ML-r2SCAN+rVV10 gives Bi₂TeSeBr₂ in Pm, #6 a formation energy from the elements of -0.59 eV per atom.
ML-DFT-r2SCAN gives CaAsO₂I in P2₁/m, #11 an electronic part of the relative permittivity (εel) of 4.11.